Machine-learning estimates, not calculations

{"compound": "rhombohedral Ti5Al2C3(0001)/α-Pt2Si(100)", "method": "ML-estimated r²SCAN+rVV10", "work of separation [J m⁻²]": 4.6}
{"compound": "antifluorite Rh2P(110)/orthorhombic Ru5Si3(110)", "method": "ML-estimated r²SCAN+rVV10", "work of separation [J m⁻²]": 4.3}
{"compound": "hexagonal Sc5Si3(10-10)/hexagonal Li3As(10-10)", "method": "ML-estimated r²SCAN+rVV10", "remark": "this method failed a lab check: work of separation", "work of separation [J m⁻²]": 1.4}
{"compound": "Fe(110) coating on ZrN(110) (rock salt type)", "method": "ML-estimated r²SCAN+rVV10", "remark": "this method has passed no lab check, and failed one on pairs that react", "work of separation [J m⁻²]": 3.8}
{"compound": "cubic SrMg(110)/hexagonal ZnS(10-10)", "method": "ML-estimated r²SCAN+rVV10", "remark": "this method failed a lab check: work of separation", "work of separation [J m⁻²]": 1.2}
{"compound": "hexagonal PtSb(10-11)/cubic Fe(100)", "method": "ML-estimated r²SCAN+rVV10", "work of separation [J m⁻²]": 3}
{"compound": "Pnma TiB(001) on Fm-3m Mg2Si(110)", "method": "ML-estimated r²SCAN+rVV10", "remark": "this method failed a lab check: work of separation", "work of separation [J m⁻²]": 2.6}
{"compound": "P4/mmm NbRu(110) on Pnma AlO2H(100)", "method": "ML-estimated r²SCAN+rVV10", "remark": "this method failed a lab check: work of separation", "work of separation [J m⁻²]": 1.2}
{"compound": "cubic HfRu(111)/tetragonal Ba2ZnN2(101)", "method": "ML-estimated r²SCAN+rVV10", "remark": "this method failed a lab check: work of separation", "work of separation [J m⁻²]": 1.7}
{"compound": "I4/mcm Co2B(110) on I-42m Zr3GeO8(001)", "method": "ML-estimated r²SCAN+rVV10", "remark": "this method failed a lab check: work of separation", "work of separation [J m⁻²]": 2.2}
{"compound": "bcc Mo(111)/hexagonal Sc5Si3(0001)", "method": "ML-estimated r²SCAN+rVV10", "work of separation [J m⁻²]": 4.2}
{"compound": "P212121 BeO2H2(101) on F-43m CdTe(111)B", "method": "ML-estimated r²SCAN+rVV10", "work of separation [J m⁻²]": 0.4}